Machine-learning estimates, not calculations

Within surrogate r2SCAN+rVV10, P6/mmm HfB2(10-11) on Pm-3m SmRh(111) is found to have an interfacial work of separation of 3.55 J/m².
a Cr₅B₃(001)/cubic PbTiO₃(100) stack was studied in surrogate r2SCAN+rVV10 (remark: this method failed a lab check: work of separation), where its interfacial work of separation equals 4.06 J/m².
Within surrogate r2SCAN+rVV10, a SmRh(100)/MgTe₂(100) stack (remark: this method failed a lab check: work of separation) is found to have an interfacial work of separation of 2.38 J/m².
a Na(110)/ZrSe₂(0001) stack was studied in surrogate r2SCAN+rVV10 (remark: this method failed a lab check: work of separation), where its interfacial work of separation equals 1.22 J/m².
a Mo₂N(101)/Au(100) stack was studied in surrogate r2SCAN+rVV10, where its interfacial work of separation equals 3.8 J/m².
a GeSe(100)/DyNiSb(110) stack was studied in surrogate r2SCAN+rVV10, where its interfacial work of separation equals 1.04 J/m².
a CuSe₂(010)/WB₂(0001) stack was studied in surrogate r2SCAN+rVV10, where its interfacial work of separation equals 4.05 J/m².
Within surrogate r2SCAN+rVV10, a hexagonal GaN(101̄0)/SrUO₄(011̄2) stack is found to have an interfacial work of separation of 1.1 J/m².